Surrogate-model predictions

cubic MgPd(110)/monoclinic Ni<sub>5</sub>Ge<sub>3</sub>(100) interface / ML-estimated r²SCAN+rVV10 / work per unit area to separate the interface into two free surfaces: 2.8 J m⁻²
tetragonal Sn(100)/cubic Cu<sub>3</sub>TaSe<sub>4</sub>(110) interface / ML-estimated r²SCAN+rVV10 (remark: this method failed a lab check: work of separation) / work per unit area to separate the interface into two free surfaces: 0.7 J m⁻²
tetragonal CuPN<sub>2</sub>(100)/rhombohedral NaNO<sub>3</sub>(0001) interface / ML-estimated r²SCAN+rVV10 / work per unit area to separate the interface into two free surfaces: 0.5 J m⁻²
tetragonal In(001)/cubic Sr<sub>3</sub>BiN(100) interface / ML-estimated r²SCAN+rVV10 (remark: this method failed a lab check: work of separation) / work per unit area to separate the interface into two free surfaces: 1.1 J m⁻²
cubic NiSi<sub>2</sub>(110)/cubic LiGa(111) interface / ML-estimated r²SCAN+rVV10 / work per unit area to separate the interface into two free surfaces: 1.2 J m⁻²
hexagonal Nb<sub>3</sub>S<sub>4</sub>(10-10)/orthorhombic NbB(010) interface / ML-estimated r²SCAN+rVV10 / work per unit area to separate the interface into two free surfaces: 3 J m⁻²
cubic YNiBi(110)/tetragonal BaHCl(001) interface / ML-estimated r²SCAN+rVV10 / work per unit area to separate the interface into two free surfaces: 0.5 J m⁻²
trigonal SrMg<sub>2</sub>As<sub>2</sub>(10-11)/rhombohedral Ba<sub>2</sub>NF(0001) interface / ML-estimated r²SCAN+rVV10 / work per unit area to separate the interface into two free surfaces: 0.8 J m⁻²
cubic Gd<sub>2</sub>Sn<sub>2</sub>O<sub>7</sub>(110)/HfO<sub>2</sub>(110) (Pca2<sub>1</sub>) interface / ML-estimated r²SCAN+rVV10 / work per unit area to separate the interface into two free surfaces: 2 J m⁻²
tetragonal Fe<sub>2</sub>B(001)/monoclinic InTaO<sub>4</sub>(010) interface / ML-estimated r²SCAN+rVV10 (remark: this method failed a lab check: work of separation) / work per unit area to separate the interface into two free surfaces: 1.8 J m⁻²
P3121 IrGe4(0001) on P63/mmc Sc2O2S(0001) / ML-estimated r²SCAN+rVV10 (remark: this method failed a lab check: work of separation) / work per unit area to separate the interface into two free surfaces: 0.9 J m⁻²
trigonal Ta<sub>2</sub>C(01-11)/cubic ScPd<sub>3</sub>(111) interface / ML-estimated r²SCAN+rVV10 / work per unit area to separate the interface into two free surfaces: 3.4 J m⁻²
P6/mmm YGa2(10-11) on P42/mnm SnO2(100) / ML-estimated r²SCAN+rVV10 (remark: this method failed a lab check: work of separation) / work per unit area to separate the interface into two free surfaces: 2.1 J m⁻²
tetragonal YSi<sub>2</sub>(001)/cubic Ba<sub>3</sub>SnO(100) interface / ML-estimated r²SCAN+rVV10 / work per unit area to separate the interface into two free surfaces: 1.6 J m⁻²
cubic MgPd(100)/rhombohedral RbNdO<sub>2</sub>(10-14) interface / ML-estimated r²SCAN+rVV10 (remark: this method failed a lab check: work of separation) / work per unit area to separate the interface into two free surfaces: 1 J m⁻²
tetragonal TaRu(110)/orthorhombic SrRuO<sub>3</sub>(010) interface / ML-estimated r²SCAN+rVV10 / work per unit area to separate the interface into two free surfaces: 5 J m⁻²
monoclinic CuAl(001)/cubic K<sub>2</sub>PdCl<sub>6</sub>(111) interface / ML-estimated r²SCAN+rVV10 (remark: this method failed a lab check: work of separation) / work per unit area to separate the interface into two free surfaces: 1.3 J m⁻²
orthorhombic CaZrO<sub>3</sub>(010)/hexagonal InGaO<sub>3</sub>(0001) interface / ML-estimated r²SCAN+rVV10 / work per unit area to separate the interface into two free surfaces: 1.4 J m⁻²
Pm-3m CsHgF3(100) on P4/nmm LaOBr(001) / ML-estimated r²SCAN+rVV10 / work per unit area to separate the interface into two free surfaces: 0.5 J m⁻²
orthorhombic LaRh(001)/cubic LaPt<sub>2</sub>(100) interface / ML-estimated r²SCAN+rVV10 / work per unit area to separate the interface into two free surfaces: 2.5 J m⁻²
orthorhombic AgCuS(010)/cubic ZnAl<sub>2</sub>O<sub>4</sub>(100) interface / ML-estimated r²SCAN+rVV10 / work per unit area to separate the interface into two free surfaces: 1.1 J m⁻²
monoclinic HfSe<sub>3</sub>(10-1)/cubic CdTe(110) interface / ML-estimated r²SCAN+rVV10 / work per unit area to separate the interface into two free surfaces: 0.2 J m⁻²
Im-3m Ta(111) on P3121 GaPO4(0001) / ML-estimated r²SCAN+rVV10 (remark: this method failed a lab check: work of separation) / work per unit area to separate the interface into two free surfaces: 3.6 J m⁻²
tetragonal CrO<sub>2</sub>(101)/hexagonal Ti<sub>2</sub>InN(0001) interface / ML-estimated r²SCAN+rVV10 / work per unit area to separate the interface into two free surfaces: 5.5 J m⁻²
tetragonal Ta<sub>5</sub>Ge<sub>3</sub>(110)/orthorhombic SrH<sub>2</sub>(100) interface / ML-estimated r²SCAN+rVV10 (remark: this method failed a lab check: work of separation) / work per unit area to separate the interface into two free surfaces: 2.1 J m⁻²
R-3c GaF3(01-12) on Pnma LaBO3(101) / ML-estimated r²SCAN+rVV10 / work per unit area to separate the interface into two free surfaces: 1.1 J m⁻²
P4/nmm InBi(001) on P6/mmm VB2(10-12) / ML-estimated r²SCAN+rVV10 / work per unit area to separate the interface into two free surfaces: 1.9 J m⁻²
Cmcm ScGe2(001) on P63/m Ti3Se4(10-10) / ML-estimated r²SCAN+rVV10 / work per unit area to separate the interface into two free surfaces: 1.4 J m⁻²
TaN(10-11) (P-6m2)/rhombohedral RbHoO<sub>2</sub>(10-11) interface / ML-estimated r²SCAN+rVV10 (remark: this method failed a lab check: work of separation) / work per unit area to separate the interface into two free surfaces: 0.9 J m⁻²
R32 Ni3Se2(01-12) on Fm-3m Pt(111) / ML-estimated r²SCAN+rVV10 / work per unit area to separate the interface into two free surfaces: 2.1 J m⁻²
orthorhombic SrSn(010)/tetragonal CaCrO<sub>4</sub>(110) interface / ML-estimated r²SCAN+rVV10 (remark: this method failed a lab check: work of separation) / work per unit area to separate the interface into two free surfaces: 0.9 J m⁻²
hexagonal SrPd<sub>5</sub>(10-10)/rhombohedral FeBO<sub>3</sub>(10-11) interface / ML-estimated r²SCAN+rVV10 (remark: this method failed a lab check: work of separation) / work per unit area to separate the interface into two free surfaces: 2 J m⁻²